Estimated by a model fitted to DFT

Formula	Space group	System	Method	Remark	Result
fluorite CeO2	-	interstitial K beside C on the Ce site	ML-predicted HSE06	shallow levels aren't counted	transition level above valence band (+4/+3) 0.38 eV
InGaZnO4	P2/m	W migration by the interstitial mechanism, ordered crystalline, charge +2	surrogate r2SCAN	-	rate-limiting migration barrier 1.22 eV
bulk 2H-WS2	-	Si_S-Si_W pair	ML-predicted HSE06	shallow levels aren't counted	transition level for -1/-2 relative to the VBM 0.97 eV
α-quartz SiO2	P3221	Sn_Si-Y_Si pair	ML-HSE06	-	binding energy evaluated at the valence band's top 0.33 eV
4H-SiC	-	nearest-neighbor pair of interstitial carbon and bismuth at a carbon site	ML-estimated HSE06	-	binding energy associated with Bi_C(+1) + C_i(+2) → Bi_C–C_i(+3) -0.31 eV
beta-Ga2O3	-	Mo_Ga-Y_Ga pair	surrogate HSE06	shallow levels aren't counted	depth of the +2/+1 level below the CBM 2.15 eV
diamond	-	interstitial Fe next to interstitial H	ML-estimated HSE06	-	stabilization energy of the pair in Fe_i(0) + H_i(-1) → Fe_i–H_i(-1) 1.47 eV
wurtzite AlN	P63mc	complex of Mn in place of one Al atom and substitutional Ta on the Al sublattice	ML-HSE06	-	binding energy, neutral complex from neutral partners 3.08 eV
rutile SnO2	-	nearest-neighbour configuration of Ca on the Sn sublattice and Ni at an interstitial site	estimated HSE06	shallow levels aren't counted	transition level above valence band (+1/0) 1.09 eV
bulk 2H-MoS2	-	V_S-Li_i pair	surrogate HSE06	-	neutral-state association energy 1.41 eV
wurtzite GaN	P63mc	Br on N's site next to Li on Ga's site	ML-predicted HSE06	-	defect-pair binding energy for Br_N(+2) + Li_Ga(0) → Br_N–Li_Ga(+2) 1.71 eV
fluorite-type CoSi2	-	Br(Si) diffusing via V(Si)	ML-estimated r2SCAN	-	hopping barrier for long-range diffusion 2.04 eV
monoclinic ZrO2	-	nearest-neighbour configuration of a single Ba atom replacing Zr and a single Mg atom replacing Zr	surrogate HSE06	shallow levels aren't counted	0/-2 level relative to the VBM 1.4 eV
diamond cubic Si	Fd-3m	Sb-on-Si substitution next to Co at a site normally held by Si	ML-predicted HSE06	-	binding energy, neutral complex from neutral partners 1.03 eV
In2O3	-	interstitial Te atom, q = +2, bixbyite	surrogate r2SCAN	-	migration barrier 1.32 eV
monoclinic HfO2	-	Be_Hf substitutional defect in the first coordination shell of an interstitial Li atom	ML-HSE06	-	binding energy for Be_Hf(+1) + Li_i(+1) → Be_Hf–Li_i(+2) 0.99 eV